Estimated by a model fitted to DFT

* C-type Y2O3, Mo_Y-O_i complex: estimated HSE06 binding energy (positive if they attract) (between neutral defects) 3.99 eV
* β-Ga2O3, Li interstitial adjacent to interstitial H: ML-HSE06 binding energy (positive if they attract) (H_i(+1) + Li_i(+1) + 2 e⁻ → H_i–Li_i(0)) 0.03 eV
* hexagonal La2O3, C on La's site next to Y on La's site: estimated HSE06 binding energy for C_La(-3) + Y_La(0) → C_La–Y_La(-3) 0.33 eV
* monoclinic ZrO2, Al on Zr's site next to Li on Zr's site: surrogate HSE06 energy released by the reaction Al_Zr(0) + Li_Zr(+1) → Al_Zr–Li_Zr(+1) 1.24 eV